Machine-learning estimates, not calculations

We ran ML-predicted HSE06 on Ga on Sn's site next to Te on O's site in alpha-SnO [P4/nmm] and found that its binding energy (positive if they attract) (Ga_Sn(0) + Te_O(0) → Ga_Sn–Te_O(0)) is 0.48 eV. We ran ML-HSE06 on a Cu-for-In substitution next to a N-for-O substitution in bixbyite In<sub>2</sub>O<sub>3</sub> [#206] and found that its binding energy (positive if they attract) (Cu_In(-1) + N_O(+2) → Cu_In–N_O(+1)) is 3.43 eV. We ran estimated HSE06 on Va<sub>Ga</sub>-mediated Sb<sub>Ga</sub> diffusion in monoclinic Ga<sub>2</sub>O<sub>3</sub> [#12] (β-phase, 1- charge state) and found that its migration barrier is 3 eV. When diffusion of interstitial As in cubic CaF<sub>2</sub> [#225] (fluorite-type, 1- charge state) is calculated with ML-estimated r²SCAN, the migration barrier is 0.73 eV.